Rough figures, taken from calculations and perturbed at random

formula  symmetry  system  functional  remark  result
monoclinic HfO2  P21/c  interstitial F  approximate HSE06  F_i(+1) can rearrange into a lower defect; the host may rearrange around F_i(0); F_i can rearrange into a lower defect  donor level (+/0) above E_v 0.66 eV
monoclinic ordered Hf0.5Zr0.5O2  Pc  W incorporated on the Hf sublattice, ordered alloy phase  approximate HSE06  some electrons of W_Hf(-4) may be the host's own; some electrons of W_Hf(-6) may be the host's own; W_Hf(-6) may not be converged; the host may rearrange around W_Hf(-6)  transition level (4-/6-) above E_v 5.57 eV